Rough figures, taken from calculations and perturbed at random

approximate r²SCAN predicts that Mn hopping between interstitial positions in zinc-blende GaAs (No. 216) (+2 charge state, unpaired electrons: 5) has a 3D migration barrier of 0.79 eV.

approximate HSE predicts that Ga hopping between interstitial positions in zinc-blende ZnS (No. 216) (+3 charge state) has a 3D migration barrier of 2.44 eV.

approximate r²SCAN gives Sb hopping between interstitial positions in bixbyite Sc2O3 (No. 206) (+1 charge state) a 3D migration barrier of 2.32 eV.

approximate HSE predicts that Zn hopping between interstitial positions in orthorhombic Si2N2O (No. 36) (+2 charge state) has a barrier to migration in the [0 0 1] direction of 0.92 eV.

approximate HSE gives the Cl–vacancy pair moving on the O sublattice in rutile SnO2 (No. 136) (+3 charge state) a 3D migration barrier of 2.35 eV.

approximate HSE predicts that In migration by the vacancy mechanism in BAs (F-43m) (zinc-blende, on B's site, paired with a vacancy of B, charge -3) (remark: The r2SCAN search in 216 sites also met a path whose top is at only about 3.4 eV) has a 3D migration barrier of 4.11 eV.

approximate r²SCAN predicts that B hopping between interstitial positions in polar orthorhombic HfO2 (No. 29) (+3 charge state) has a barrier to migration in the [0 0 1] direction of 1.02 eV.

approximate HSE gives the Si–vacancy pair moving on the Ga sublattice in β-Ga2O3 (No. 12) (-2 charge state) (remark: r2SCAN's barrier changed by +0.40 eV from the smaller supercell to the larger, so it may not be converged in the cell's size) a 2D migration barrier in the (1 0 0) plane of 3.25 eV.

approximate HSE predicts that Ni hopping between interstitial positions in ordered zinc-blende SiGe (No. 216) (neutral) has a 3D migration barrier of 0.41 eV.

approximate HSE predicts that the P–vacancy pair moving on the Si sublattice in 4H-SiC (No. 186) (+1 charge state) (remark: The program warned of excitonic_instability at the lowest form or on the highest hop, so an electronic state may not be the lowest; At the highest saddle the closed shell isn't the lowest electronic state; If the spin changes on the way, to 2 unpaired electrons, the barrier in r2SCAN could be as low as 5.53 eV; If the spin changes on the way, to 2 unpaired electrons, the barrier in HSE06 could be as low as 6.24 eV) has a 2D migration barrier in the (0 0 1) plane of 7.06 eV.

approximate r²SCAN gives the Ge–vacancy pair moving on the Ti sublattice in hcp Ti (No. 194) a 2D migration barrier in the (0 0 1) plane of 0.69 eV.

approximate r²SCAN gives As migration by the vacancy mechanism in TaN (P-6m2) (WC-type, on N's site, paired with a vacancy of N) a 2D migration barrier in the (0 0 1) plane of 5.14 eV.

approximate HSE predicts that the Cl–vacancy pair moving on the O sublattice in anatase TiO2 (No. 141) (+3 charge state) (remark: The r2SCAN search in 96 sites also met a path whose top is at only about 1.5 eV) has a 3D migration barrier of 1.56 eV.

approximate r²SCAN gives the Ge–vacancy pair moving on the Co sublattice in fluorite-type CoSi2 (No. 225) (remark: In r2SCAN the search met a form with two or more host atoms on other elements' sites, 1.7 eV under the path's top) a 3D migration barrier of 3.01 eV.

approximate r²SCAN predicts that Pt hopping between interstitial positions in tetragonal SnO (No. 129) (neutral) has a 2D migration barrier in the (0 0 1) plane of 0.29 eV.

approximate HSE gives the Sb–vacancy pair moving on the Si sublattice in diamond-cubic Si (No. 227) (-1 charge state) a 3D migration barrier of 1.04 eV.

approximate r²SCAN predicts that Br migration by the interstitial mechanism in CaF2 (Fm-3m) (fluorite-type, charge -1) has a 2D migration barrier in the (1 1 1) plane of 0.43 eV.

approximate HSE predicts that the Sb–vacancy pair moving on the Ge sublattice in diamond-cubic Ge (No. 227) (-2 charge state, unpaired electrons: 1) (remark: At the lowest form or the saddle a carrier is only weakly bound, and spreads over much of the supercell; The program warned of excitonic_instability at the lowest form or on the highest hop, so an electronic state may not be the lowest) has a 3D migration barrier of 0.6 eV.

approximate r²SCAN predicts that Ni migration by the interstitial mechanism in ZnSe (F-43m) (zinc-blende, charge +1, unpaired electrons: 1) (remark: The search reached its limit of time before it had tried every likely hop, so a lower path is likelier than usual) has a 3D migration barrier of 0.02 eV.

approximate HSE gives Ge hopping between interstitial positions in ordered crystalline InGaZnO4 (No. 10) (+4 charge state) (remark: In r2SCAN a form with the displaced host atom further from the guest, or the host further rearranged, lies up to 0.9 eV below the lowest compact form) a barrier to migration in the [0 1 0] direction of 1 eV.

approximate r²SCAN gives B hopping between interstitial positions in orthorhombic YF3 (No. 62) (+3 charge state) a barrier to migration in the [0 1 0] direction of 0.51 eV.

approximate HSE gives Al hopping between interstitial positions in zinc-blende BN (No. 216) (+3 charge state) a 3D migration barrier of 3.03 eV.

approximate r²SCAN gives Hf hopping between interstitial positions in zinc-blende InP (No. 216) (+4 charge state) a 3D migration barrier of 2.53 eV.

approximate HSE predicts that P migration by the interstitial mechanism in La2O3 (P-3m1) (hexagonal, charge +5) (remark: The lowest form's or the saddle's largest moves, in the smaller cell and then in HSE06, add up to over 0.8 Å, so HSE06's value is less sure) has a 2D migration barrier in the (0 0 1) plane of 2.44 eV.